# Approximate values from a learned model (not simulated directly)

With an ML model of a dielectric-dependent hybrid+SOC, we obtain for the interface of β-Ga$_{2}$O$_{3}$ with β-(Al$_{0.75}$In$_{0.25}$)$_{2}$O$_{3}$ (substrate: β-Al$_{0.25}$Ga$_{1.75}$O$_{3}$(−201)) (remark: this method failed a lab check) a CBM of β-Al$_{1.5}$In$_{0.5}$O$_{3}$ relative to β-Ga$_{2}$O$_{3}$ of 0.98 eV. With ML-RPBE, we obtain for the cubic Li$_{2}$NiSn (211) surface (F-43m) a DFT-RPBE COOH adsorption energy of -1.41 eV. Calculations on Ru$_{2}$P/InP(110) with ML-r²SCAN yield an interface energy per unit area of 0.75 J/m^2. With ML-r²SCAN, we obtain for amorphous Ta47Si31Ge22 oxynitride with 29% N (remark: a learned potential made the glass) an estimated bandgap with tail states of 2.56 eV. With ML-r²SCAN, we obtain for the crystalline Ni$_{3}$Ti/amorphous HfSiO$_{4}$ interface, with 7 O/nm² at the interface (remark: a learned potential made the glass; this method failed a lab check) an effective metal work function of 4.97 eV. Calculations on hexagonal CSeTi$_{2}$ (P6$_{3}$/mmc) with ML-r²SCAN yield an estimated E$_{gap}$ of 0.00 eV. With ML-r²SCAN+rVV10 with HSE06 band edges, we obtain for orthorhombic Na$_{2}$S$_{5}$(110) grown on trigonal Tm$_{2}$O$_{2}$S(0001) (remark: 4f levels left out) a VBM of Na$_{2}$S$_{5}$ relative to Tm$_{2}$O$_{2}$S of 0.28 eV. With ML-HSE06+SOC, we obtain for the interface of Al$_{0.5}$Ga$_{0.5}$As$_{0.5}$Sb$_{0.5}$ with InAlAs (In fraction 0.1875) (substrate: InP(001)) (remark: this method failed a lab check) a VBM of Al$_{0.5}$Ga$_{0.5}$As$_{0.5}$Sb$_{0.5}$ relative to In$_{0.1875}$Al$_{0.8125}$As of 0.53 eV. With ML-r²SCAN, we obtain for Hf and Si on each other's sites in tetragonal Hf$_{3}$Si (P4$_{2}$/n) (charge: 0) a ΔE for site exchange of a nearby atom pair of 3.51 eV. With ML-r²SCAN+rVV10, we obtain for a cubic TbHg(110)/cubic LiZnP(110) junction (remark: this method failed a lab check) a work of separation of 1.67 J/m^2. Calculations on ML PbI$_{2}$ in contact with Cr(110) with ML-r²SCAN+rVV10 with HSE06 band edges (remark: this method failed a lab check) yield a φ$_{Bn}$ of 1.04 eV. Calculations on Al incorporated on the Zn sublattice (Al$_\text{Zn}$) in rhombohedral B$_{2}$O$_{4}$Zn (R-3) (at the chemical potential limit most favorable to the defect) with ML-r²SCAN with HSE06 band edges (remark: further charges may be stable) yield a defect formation energy at mid-gap of 0.17 eV.